Surrogate-model predictions

beta-Si₃N₄, Nb_Si–V_N complex
functional: ML-estimated HSE
remark: shallow levels aren't counted
(0/-) acceptor level above the valence band: 3.39 eV

Cu₂O (Pn-3m, no. 224), Nb diffusing interstitially, cuprite, +5 charge state
functional: ML-r²SCAN
migration barrier: 1.16 eV

InP, C_P–Lu_In complex
functional: ML-estimated HSE
remark: shallow levels aren't counted
(0/-) acceptor level above the valence band: 0.08 eV

alpha-CaF₂, Cᵢ–Niᵢ complex
functional: surrogate HSE
pair binding energy for (Cᵢ–Niᵢ)[0] from Cᵢ[0] + Niᵢ[0] (positive if bound): 1.01 eV